Properties predicted by machine learning for possibly hypothetical materials.

[ML-r²SCAN] crystalline Ta3W on amorphous HfO2 (remark: a learned potential made the glass; this method failed a lab check): EWF = 3.8 eV
[ML-r²SCAN] largely disordered PbPd–a-HfSiO4 interface (remark: a learned potential made the glass; this method failed a lab check): EWF = 4.4 eV
[ML-r²SCAN] largely disordered Ti3Pb–a-HfO2 interface (remark: a learned potential made the glass; this method failed a lab check): EWF = 3.6 eV
[ML-r²SCAN] Au3La–a-Al2O3 interface (remark: a learned potential made the glass; this method failed a lab check): EWF = 3.8 eV